Surrogate-model predictions

Crystal  Theory  Remark  Work of separation per unit area [J/m²]
orthorhombic BiInO₃(100)/orthorhombic SrSnO₃(010)  ML-estimated r2SCAN+rVV10  -  1.41
NaCl-type NdSb(100)/trigonal Tm₂O₂S(0001)  ML-estimated r2SCAN+rVV10  this method failed a lab check: work of separation  1.13
Fm-3m KF(100) on Pnma LaFeO3(100)  ML-estimated r2SCAN+rVV10  -  0.52
L10 NbIr(100)/α-Pt₂Si(101)  ML-estimated r2SCAN+rVV10  -  3.7
rhombohedral Pt₂Te₃(0001)/cubic CaF₂(111)  ML-estimated r2SCAN+rVV10  this method failed a lab check: work of separation  0.28
Pbcn FeAl3Si2(110) on Pm-3m Ni3Si(111)  ML-estimated r2SCAN+rVV10  -  3.61
orthorhombic LaRh(111)/cubic NbO(100)  ML-estimated r2SCAN+rVV10  -  2.74
hexagonal SrAg₅(112̄1)/rhombohedral IrF₃(011̄2)  ML-estimated r2SCAN+rVV10  this method failed a lab check: work of separation  2.34
cubic MgPd(111)/α-Ta(110)  ML-estimated r2SCAN+rVV10  -  3.55
tetragonal CuGaSe₂(110)/cubic SrF₂(110)  ML-estimated r2SCAN+rVV10  -  0.66
Fm-3m VN(100) on R-3m GeSb2Te4(0001)  ML-estimated r2SCAN+rVV10  this method failed a lab check: work of separation  0.58
hexagonal NbN(101̄1)/cubic LiZn(111)  ML-estimated r2SCAN+rVV10  -  2.53